ML estimates for known or invented materials

According to ML-r²SCAN, Cs₂TlSn (space group P2₁3, cubic) has an effective mass of electrons of 1.67 m_0.
According to ML-r2SCAN+rVV10 with HSE06 band edges, a F substitutional on S in HgGa₂S₄ (space group Pmn2₁, orthorhombic) (in the growth environment that most promotes this defect) (remark: further charges may be stable) has an E_form (EF at midgap) of 0.64 eV.